{"compound": "Be4MnO5", "space_group": "Pmn21", "method": "ML-r2SCAN+U", "hole effective mass [m_e]": 7.5}
{"compound": "Bi3InSe6", "space_group": "Pm", "method": "ML-DFT (r2SCAN)", "hole effective mass [m_e]": 0.86}